Surrogate-model predictions for real and hypothetical materials

With ML-r2SCAN+rVV10, we obtain for La3FeBr3 (P21/m) a predicted band gap of 0.00 eV.